Machine-learning estimates, not calculations

* C (Fd-3m, cubic), S–Li defect pair (S_C–Li_i): ML-predicted DFT-HSE06 (remark: shallow levels aren't counted) charge-state transition level (2+/3+) referenced to the VBM 0.65 eV
* rutile SnO2 (P42/mnm), Zn on Sn's site next to Zr on Sn's site: ML-DFT-HSE06 (remark: shallow levels aren't counted) charge-state transition level (2−/−) referenced to the VBM 1.45 eV
* monoclinic ZrO2 (P2_1/c, monoclinic), Si–C defect pair (Si_Zr–C_i): ML-DFT-HSE06 (remark: shallow levels aren't counted) charge-state transition level (+/2+) referenced to the VBM 3.12 eV
* cubic Y2O3 (Ia-3), Hf on Y's site next to interstitial Co: ML-DFT-HSE06 (remark: shallow levels aren't counted) charge-state transition level (2+/3+) referenced to the VBM 2.05 eV